# A fitted model's guesses for possibly hypothetical materials

[ML-RPBE] Co3Ni2Si5(01-12) surface (R-3m): adsorption energy of H by RPBE = -0.31 eV
[ML-RPBE] Zr5Ga2Se2 (Cmce), (001) surface: adsorption energy of S by RPBE = -3.13 eV
[an ML model of the study of adsorption in HSE06+D4 (starting from r2SCAN's structures)] Nb4CIr2(001) surface (I4/mmm): adsorption energy of H by HSE06+D4 = -0.72 eV
[ML-RPBE] Gd3GaS(11-20) surface (R3m): adsorption energy of OH by RPBE = -2.34 eV
[an ML model of the study of adsorption in HSE06 (starting from r2SCAN's structures)] Al5P3S3 (Pmm2), (021) surface: adsorption energy of H by HSE06 = 0.12 eV
[an ML model of the study of adsorption in HSE06 (starting from r2SCAN's structures)] CaCu2Ga2(103) surface (I4/mmm): adsorption energy of S by HSE06 = -1.74 eV
[an ML model of the study of adsorption in HSE06+D4 (starting from r2SCAN's structures)] LaYHfZrCo12B8(001) surface (Amm2): adsorption energy of O by HSE06+D4 = -1.98 eV
[ML-RPBE] ULaPt6(100) surface (P4/mmm): adsorption energy of H by RPBE = -0.39 eV
[an ML model of the study of adsorption in HSE06+D4 (starting from r2SCAN+rVV10's structures)] Ti3Mn(112) surface (P4/mmm): adsorption energy of O by HSE06+D4 = -3.46 eV
[an ML model of the study of adsorption in HSE06 (starting from r2SCAN's structures)] BaYZn3CoO7 (Cmc21), (100) surface: adsorption energy of OH by HSE06 = 0.89 eV
[ML-RPBE] NbSn(10-10) surface (P6_3/mmc): adsorption energy of H by RPBE = -0.73 eV
[ML-RPBE] Na2Li5N8(001) surface (P2/m): adsorption energy of H by RPBE = -0.05 eV
[an ML model of the study of adsorption in HSE06+D4 (starting from r2SCAN's structures)] NbPt5(131) surface (Cmmm): adsorption energy of CO by HSE06+D4 = -1.90 eV
[an ML model of the study of adsorption in HSE06+D4 (starting from r2SCAN's structures)] Ba4CaGe2(11-1) surface (C2/c): adsorption energy of N by HSE06+D4 = -1.10 eV
[ML-RPBE] AuMg5Se4(001) surface (I4/mmm): adsorption energy of CO by RPBE = -0.27 eV
[ML-RPBE] HfGaCo2Si2(102) surface (Pmc2_1): adsorption energy of H by RPBE = -0.56 eV
[an ML model of the study of adsorption in HSE06+D4 (starting from r2SCAN's structures)] As2CdCrO6(021) surface (P-1): adsorption energy of H by HSE06+D4 = 0.27 eV
[ML-RPBE] Sc2Al8Fe3As2Rh4(111) surface (P1): adsorption energy of OH by RPBE = -1.20 eV
[an ML model of the study of adsorption in HSE06 (starting from r2SCAN's structures)] BaCoCu2Ag10(10-1) surface (C2/m): adsorption energy of H by HSE06 = -0.30 eV
[ML-RPBE] Fe8Co3Au(110) surface (P4/nmm): adsorption energy of H by RPBE = -0.49 eV
[ML-r2SCAN] CoSnSb (Pnma), (201) surface: adsorption energy of F by r2SCAN = -0.55 eV
[an ML model of the study of adsorption in HSE06+D4 (starting from r2SCAN's structures)] Sr2Zr2O5 (P4/mmm), (001) surface: adsorption energy of CO by HSE06+D4 = -1.85 eV
[ML-RPBE] V2NiPd8(001) surface (C2/m): adsorption energy of CH3 by RPBE = 0.91 eV
[ML-RPBE] Sr4Pd3Ge(011) surface (Pmm2): adsorption energy of N by RPBE = 0.35 eV